{"formula": "BiLiCs2F6", "sg": "Fm-3m, #225", "case": "(110) surface", "xc": "ML-r²SCAN", "surface energy σ [J m⁻²]": 0.25}
{"formula": "1L-HfSe2/RuAl(110)", "xc": "ML-r2SCAN+rVV10 with HSE06 band edges", "remark": "this method failed a lab check", "φ_Bn [eV]": 0.29}
{"formula": "BaLa3Fe3TiO12", "sg": "R3", "xc": "ML-r2SCAN+U", "remark": "without LO-TO splitting", "highest phonon wavenumber at q = 0 (without LO–TO splitting) [cm-1]": 742}
{"formula": "TiTe7S8O32", "sg": "P1", "xc": "ML-r²SCAN", "ion-clamped dielectric constant (r²SCAN)": 3.93}